formula	symmetry	case	theory	remark	result
ErH₂ on GaN(0001)	-	-	ML-r2SCAN with HSE06 band edges	this method failed a lab check; 4f levels left out	electron barrier 0.64 eV
Y0.5Bi0.5Sc0.75Lu0.25O3/KTa0.75Nb0.25O3 on K0.5Ag0.5SbO3(001)	-	-	an ML model of a dielectric-dependent hybrid + spin-orbit coupling	this method failed a lab check	hole barrier from the first layer into the second 1.11 eV
bilayer Hf₅P₂Se₄	-	-	ML-r2SCAN+rVV10	this method failed a lab check	work of separation 0.386 J/m²
tetragonal BaYGa₂Cu₁₂NiPt₅	I4/mmm	(110) surface	ML-DFT (r2SCAN)	-	surface energy 1.32 J/m²
orthorhombic Si₂Ni₂GeP₃Pd	Cmmm	-	ML-DFT (r2SCAN)	-	formation energy -0.29 eV per atom
amorphous Hf57Ta37Ti6 oxide	-	-	ML-r2SCAN+rVV10	a learned potential made the glass	density 8.53 g/cm³
AlSb/Mg₀.₈₇₅Cd₀.₁₂₅Se heterojunction (substrate: InP(001))	-	-	ML-HSE06 + spin-orbit coupling	this method failed a lab check	hole barrier from the first layer into the second 2.25 eV
hexagonal LiAlH₄	P6/mmm	T = 300 K	ML-DFT (r2SCAN)	-	isotopically pure lattice thermal conductivity 7.3 W/(m K)
B20 PdGa(100) on cubic InP(110)	-	-	ML-r2SCAN+rVV10	this method failed a lab check	work of separation 1.21 J/m²
GaGePo	R-3m	-	ML-DFT (r2SCAN)	-	estimated band gap 0.00 eV
rhombohedral Ni₂PtCu₃	R3̄m	-	ML-DFT (r2SCAN)	-	plasma frequency 5.13 eV
Cu3SbS4	I-42m	-	ML-DFT (r2SCAN)	-	mean linear thermal expansion at 300 K 11.9 ppm/K
tetragonal Li₉Ca₂AlNF₁₃	I4mm	-	ML-hybrid DFT (HSE06)	-	estimated band gap 4.07 eV
monoclinic Y₆PdSe₅	C2/m	(201̄) surface	ML-DFT (r2SCAN)	-	work function 2.87 eV
melt-quenched amorphous gallium-germanium-arsenic-selenium (25 at.% Ga, 23 at.% Ge, 17 at.% As and 35 at.% Se)	-	-	ML-r2SCAN+D3	a learned potential made the glass	estimated gap without tail states 1.58 eV
orthorhombic HfGa	Cmcm	(010) surface	ML-DFT (r2SCAN)	-	work function 3.55 eV
Mg3Cd3Hg2Te8	P-43m	neutral Te vacancy, Te-rich	ML-DFT (r2SCAN)	-	formation energy 2.20 eV
orthorhombic Ta₆MnRu₅	Immm	-	ML-DFT (r2SCAN)	-	estimated band gap 0.00 eV
Lu2Sn3O8	C2/m	-	ML-r2SCAN, with HSE06's ε∞	-	static dielectric constant 12.6
Ca3MgO4	Cmmm	Li on Mg's site	ML-r2SCAN with HSE06 band edges	further charges may be stable	transition level above valence band (0/-1) 0.82 eV
tetragonal BaAg₂GeAs	I4mm	-	ML-hybrid DFT (HSE06)	-	estimated band gap 0.00 eV
hexagonal RbMgCl₃	P6₃/mmc	-	ML-hybrid DFT (HSE06)	-	electronic permittivity 2.61
rhombohedral MoS₂(0001) covered by C15 YRh₂(111)	-	-	ML-r2SCAN+rVV10 with HSE06 band edges	this method failed a lab check	electron barrier 0.49 eV
trigonal GeAs₂S	P3̄m1	-	ML-DFT (r2SCAN)	-	resistivity at 300 K 57 μΩ cm